Rough figures, taken from calculations and perturbed at random

Crystal & Space group & Case & Theory & Result \\
\hline
LiTaO3 & R3c & Sb_int, q = +5, rhombohedral & approximate r2SCAN & diffusion barrier (within the (0 0 1) plane) 4.19 eV \\
WSe2 & P63/mmc & interstitial Co with charge +1, bulk 2H, unpaired electrons: 2 & approximate HSE06 & energy barrier for diffusion (excluding formation) (within the (0 0 1) plane) 0.99 eV \\
BN & F-43m & interstitial Au atoms in charge state +1, zinc-blende & approximate HSE06 & migration barrier (in all three dimensions) 3.73 eV \\